# A fitted model's guesses for known or invented materials (not calculations)

Compound	Space group	Case	Functional	Remark	Result
YPdIn5	P4/mmm	neutral Y vacancy, Y-rich	ML-r2SCAN	-	formation energy E$_f$ 2.0 eV
single-layer MoTe$_2$–Ga$_{0.6}$Nd$_{0.4}$O$_{1.5}$ interface	-	-	ML-r2SCAN with hybrid band edges	a learned potential made the glass; this method failed a lab check; 4f levels left out	conduction band offset of the insulator with respect to the semiconductor 1.4 eV
Ca2GeSe4	Ama2	-	ML-HSE06	-	electronic contribution to the dielectric constant 5.6
ZrO$_2$ with a NbTc overlayer	-	-	ML-r2SCAN	a learned potential made the glass	work of adhesion W$_{ad}$ for rigid separation 3.1 J/m²
Ir(111) on BiOCl(001) (matlockite structure)	-	-	ML-r2SCAN+rVV10 with HSE06 band edges	-	n-SBH 0.4 eV
Rb$_2$O (rubidium(I) oxide)	I4/m	-	ML-r2SCAN+rVV10	-	heat of formation -1.1 eV atom⁻¹
single-layer SnO contacted by Rh(111)	-	-	ML-r2SCAN+rVV10 with HSE06 band edges	this method failed a lab check	n-SBH 1.8 eV
Cu2CoV2In6	C2/m	-	ML-HSE06	-	estimated band gap 0.0 eV